Surrogate-model predictions

Compound; Functional; Remark; Result
Rh(001) coating on B-terminated YB2(0001) (aluminium diboride structure); estimated r2SCAN+rVV10; this method has passed no lab check, and failed one on pairs that react; reversible work per unit area to separate the interface into two free surfaces 6.26 J m-2
hexagonal VB2(10-11) covered by cubic AuZn(111); estimated r2SCAN+rVV10; -; work per unit area to separate the interface into two free surfaces 2.17 J m-2
rhombohedral Bi4Se3(0001) covered by fcc Th(111); estimated r2SCAN+rVV10; -; work per unit area to separate the interface into two free surfaces 2.11 J m-2
orthorhombic BaCO3(100) covered by tetragonal Ir3Si(101); estimated r2SCAN+rVV10; this method failed a lab check: work of separation; work per unit area to separate the interface into two free surfaces 0.89 J m-2
rhombohedral CaPdF6(01-12) covered by rhombohedral CaSnF6(11-20); estimated r2SCAN+rVV10; -; work per unit area to separate the interface into two free surfaces 0.63 J m-2
antifluorite K2Te(110) covered by rhombohedral RbTmS2(10-14); estimated r2SCAN+rVV10; -; work per unit area to separate the interface into two free surfaces 0.37 J m-2
cubic Pd3Sn(100) covered by rhombohedral Pt2Te3(0001); estimated r2SCAN+rVV10; -; work per unit area to separate the interface into two free surfaces 1.86 J m-2
cubic Ge(100) covered by antifluorite K2Te(110); estimated r2SCAN+rVV10; -; work per unit area to separate the interface into two free surfaces 0.74 J m-2
cubic LaPt2(110) covered by cubic Yb(110); estimated r2SCAN+rVV10; -; work per unit area to separate the interface into two free surfaces 2.57 J m-2
I41/a CaWO4(001) on Pmc21 AlGaN2(010) [wurtzite (10-10)]; estimated r2SCAN+rVV10; -; work per unit area to separate the interface into two free surfaces 1.05 J m-2
defect chalcopyrite ZnIn2Se4(001) covered by cubic HfN(100); estimated r2SCAN+rVV10; this method failed a lab check: work of separation; work per unit area to separate the interface into two free surfaces 1.58 J m-2
Ce(111) coating on Sr-terminated SrZrO3(101) (orthorhombic perovskite structure); estimated r2SCAN+rVV10; this method failed a lab check: a work of adhesion's change between two substrates; reversible work per unit area to separate the interface into two free surfaces 1.27 J m-2
monoclinic MgWO4(110) covered by bcc Na(110); estimated r2SCAN+rVV10; this method failed a lab check: work of separation; work per unit area to separate the interface into two free surfaces 0.98 J m-2
cubic RbI(100) covered by orthorhombic ZrGe2(001); estimated r2SCAN+rVV10; this method failed a lab check: work of separation; work per unit area to separate the interface into two free surfaces 0.4 J m-2
cubic LiBr(100) covered by trigonal SnSe2(0001); estimated r2SCAN+rVV10; -; work per unit area to separate the interface into two free surfaces 0.19 J m-2
Pnma PdGe(101) on Pm-3m HoRh(110); estimated r2SCAN+rVV10; -; work per unit area to separate the interface into two free surfaces 2.77 J m-2
cubic AuZn(111) covered by cubic Laves phase PrPt2(100); estimated r2SCAN+rVV10; -; work per unit area to separate the interface into two free surfaces 2.84 J m-2
rock-salt LuN(100) covered by fcc Cu(110); estimated r2SCAN+rVV10; this method failed a lab check: work of separation; work per unit area to separate the interface into two free surfaces 1.66 J m-2
TaN(10-11) [P-62m] covered by hexagonal NbN(10-10); estimated r2SCAN+rVV10; -; work per unit area to separate the interface into two free surfaces 2.08 J m-2
antifluorite K2Te(111) covered by delafossite PtCoO2(0001); estimated r2SCAN+rVV10; this method failed a lab check: work of separation; work per unit area to separate the interface into two free surfaces 1.8 J m-2
Pm-3m ScAl3(110) on P21/m Nb2Se3(10-1); estimated r2SCAN+rVV10; -; work per unit area to separate the interface into two free surfaces 1.37 J m-2
C15 NdPt2(100) covered by trigonal SiTe2(01-11); estimated r2SCAN+rVV10; -; work per unit area to separate the interface into two free surfaces 2.18 J m-2
δ-NbN(100) covered by tetragonal Y2BiO2(103); estimated r2SCAN+rVV10; -; work per unit area to separate the interface into two free surfaces 1.45 J m-2
Pnma SrTa2O6(100) on P-4m2 InGaP2(100) [zincblende (110)]; estimated r2SCAN+rVV10; -; work per unit area to separate the interface into two free surfaces 0.98 J m-2
Fm-3m Ni(111) on I-4m2 KGa3(112); estimated r2SCAN+rVV10; this method failed a lab check: work of separation; work per unit area to separate the interface into two free surfaces 2.47 J m-2
L12 ScRh3(111) covered by rhombohedral Bi(01-12); estimated r2SCAN+rVV10; -; work per unit area to separate the interface into two free surfaces 2.49 J m-2
tetragonal CuGaSe2(110) covered by cubic LaMg(110); estimated r2SCAN+rVV10; this method failed a lab check: work of separation; work per unit area to separate the interface into two free surfaces 1.96 J m-2
Pm-3m MgAg(100) on Fm-3m NiSi2(111); estimated r2SCAN+rVV10; -; work per unit area to separate the interface into two free surfaces 2.04 J m-2
R-3m RbYS2(0001) on R-3m GaGeTe(0001); estimated r2SCAN+rVV10; -; work per unit area to separate the interface into two free surfaces 0.2 J m-2
tetragonal Sr4P2O(001) covered by orthorhombic MgSiN2(100); estimated r2SCAN+rVV10; -; work per unit area to separate the interface into two free surfaces 1.74 J m-2
P-3m1 TiTe2(0001) on Pnma Pt2Ge3(001); estimated r2SCAN+rVV10; -; work per unit area to separate the interface into two free surfaces 0.71 J m-2
hexagonal ZrNi3(10-10) covered by CrB-type TaB(111); estimated r2SCAN+rVV10; -; work per unit area to separate the interface into two free surfaces 4.67 J m-2